Compound  Space group  Theory  Remark  Result
VZnCsP6O18  P1, no. 1  ML-r2SCAN+U  without LO-TO splitting  top zone-centre optical mode 1334 cm⁻¹
IrKO4  P2_1/c, no. 14  ML-HSE  -  hole effective mass 8.4 m_e